{"compound": "tetragonal Sr8W6CN6", "space_group": "No. 81", "method": "ML-r2SCAN+rVV10", "Poisson ratio": 0.271}
{"compound": "trigonal Ba3LaTl2O9", "space_group": "No. 164", "method": "ML-DFT (r2SCAN)", "Poisson ratio": 0.320}
{"compound": "tetragonal Sc2RuPt3Ga4", "space_group": "No. 115", "method": "ML-DFT (r2SCAN)", "Poisson ratio": 0.405}
{"compound": "Sc5Al3Zn5Fe2", "space_group": "R3m", "method": "ML-DFT (r2SCAN)", "Poisson ratio": 0.239}